A fitted model's guesses (not first-principles results).

We ran ML-r2SCAN on amorphous Ta38Si32Y18Sc12 oxide (remark: a learned potential made the glass) and found that its formation energy per atom (ΔE_f) is -3.17 eV atom⁻¹.
We ran ML-r2SCAN on La2O3-SiO2 glass (48.5 mol% SiO2, balance La2O3) (remark: a learned potential made the glass) and found that its formation energy per atom (ΔE_f) is -3.47 eV atom⁻¹.